Machine-learning estimates for real and hypothetical materials (not simulated directly)

When S5 Y6 Zr1 (C2/m, monoclinic) is calculated with ML-DFT (PBEsol), the intrinsic resistivity at 300 K is 57 μΩ cm.